{"formula": "KSc6P2Se3", "sg": "C2/m", "xc": "ML-r²SCAN", "crystal binding energy relative to isolated atoms [eV atom⁻¹]": 4.80}
{"formula": "RhNb5Ta4", "sg": "P4/mmm", "xc": "ML-r²SCAN", "hyperbolic spectral bandwidth Δ(ħω) [eV]": 0.000}